Neural-network predictions for possibly hypothetical materials.

With ML-r2SCAN+rVV10, we obtain for monolayer MoSi2N4 on NiSi2(111) a unrelaxed work of separation of 0.31 J/m².

Calculations on monolayer PbI2 on NbN(100) with ML-r2SCAN+rVV10 yield a unrelaxed work of separation of 1.02 J/m².

Calculations on Cr(110)/ML PtS$_2$ with ML-r2SCAN+rVV10 yield a unrelaxed work of separation of 2.63 J/m².

Calculations on Mo(111)/ML WSi$_2$N$_4$ with ML-r2SCAN+rVV10 yield a unrelaxed work of separation of 0.47 J/m².

With ML-r2SCAN+rVV10, we obtain for IrTe$_2$/ML HfSe$_2$ a unrelaxed work of separation of 0.28 J/m².

Calculations on AuAl$_2$(111)/ML antimonene with ML-r2SCAN+rVV10 yield a unrelaxed work of separation of 0.87 J/m².

With ML-r2SCAN+rVV10, we obtain for NiSi$_2$(110)/ML PdS$_2$ a unrelaxed work of separation of 0.71 J/m².

With ML-r2SCAN+rVV10, we obtain for Ag(100)/ML MoSe$_2$ a unrelaxed work of separation of 0.75 J/m².

Calculations on Co(0001)/ML antimonene with ML-r2SCAN+rVV10 yield a unrelaxed work of separation of 1.45 J/m².

Calculations on TaS$_2$/ML GaSe with ML-r2SCAN+rVV10 yield a unrelaxed work of separation of 0.26 J/m².

With ML-r2SCAN+rVV10, we obtain for IrO$_2$(110)/ML MoSi$_2$N$_4$ a unrelaxed work of separation of 0.51 J/m².

Calculations on Pd(100)/ML Bi$_2$Te$_3$ with ML-r2SCAN+rVV10 yield a unrelaxed work of separation of 2.42 J/m².

Calculations on AuIn$_2$(111)/ML ZrNCl with ML-r2SCAN+rVV10 yield a unrelaxed work of separation of 0.29 J/m².

Calculations on Ni(100)/ML α-In$_2$Se$_3$ (tetrahedral In down) with ML-r2SCAN+rVV10 yield a unrelaxed work of separation of 3.63 J/m².

With ML-r2SCAN+rVV10, we obtain for monolayer WSSe (Se side down) on ZrC(100) a unrelaxed work of separation of 0.48 J/m².

With ML-r2SCAN+rVV10, we obtain for monolayer Bi2Se3 on Hf(0001) a unrelaxed work of separation of 5.18 J/m².

With ML-r2SCAN+rVV10, we obtain for monolayer ZrSe3 on TiSe2 a unrelaxed work of separation of 0.28 J/m².

Calculations on ZrSiS/ML ZrNCl with ML-r2SCAN+rVV10 yield a unrelaxed work of separation of 0.24 J/m².

With ML-r2SCAN+rVV10, we obtain for HfSiS/ML HfS$_2$ a unrelaxed work of separation of 0.26 J/m².

With ML-r2SCAN+rVV10, we obtain for Y(0001)/ML HfSe$_2$ a unrelaxed work of separation of 2.13 J/m².

Calculations on monolayer PdSe2 on Ru(10-10) with ML-r2SCAN+rVV10 yield a unrelaxed work of separation of 4.60 J/m².

Calculations on Sc(0001)/ML α-In$_2$Se$_3$ (octahedral In down) with ML-r2SCAN+rVV10 yield a unrelaxed work of separation of 6.59 J/m².

With ML-r2SCAN+rVV10, we obtain for Ag(110)/ML α-In$_2$Se$_3$ (octahedral In down) a unrelaxed work of separation of 0.91 J/m².

With ML-r2SCAN+rVV10, we obtain for Hf(10$\bar{1}$0)/ML WSSe (Se side down) a unrelaxed work of separation of 1.50 J/m².

Calculations on TiN(100)/ML InSe with ML-r2SCAN+rVV10 yield a unrelaxed work of separation of 0.60 J/m².

With ML-r2SCAN+rVV10, we obtain for monolayer HfS2 on NbN(100) a unrelaxed work of separation of 1.54 J/m².

Calculations on Cd(0001)/ML MoSe$_2$ with ML-r2SCAN+rVV10 yield a unrelaxed work of separation of 0.47 J/m².

With ML-r2SCAN+rVV10, we obtain for IrTe$_2$/ML MoSi$_2$N$_4$ a unrelaxed work of separation of 0.29 J/m².

Calculations on HfTe$_2$/ML ZrS$_3$ with ML-r2SCAN+rVV10 yield a unrelaxed work of separation of 0.26 J/m².

Calculations on Cr(100)/ML ZrS$_2$ with ML-r2SCAN+rVV10 yield a unrelaxed work of separation of 3.77 J/m².

With ML-r2SCAN+rVV10, we obtain for Ru(11$\bar{2}$0)/ML SnS$_2$ a unrelaxed work of separation of 7.41 J/m².

Calculations on Sc(0001)/ML α-In$_2$Se$_3$ (tetrahedral In down) with ML-r2SCAN+rVV10 yield a unrelaxed work of separation of 6.23 J/m².